{"formula": "C12H14Cl4MoF2N2", "sg": "P2_1/c, #14", "xc": "ML-r2SCAN+rVV10", "saturation magnetic polarisation Js [T]": 0.06}
{"formula": "MnThTe3 (manganese thorium telluride)", "sg": "Cmcm, #63", "xc": "ML-DFT (r2SCAN)", "vib. free energy (200 K) [meV per atom]": -19}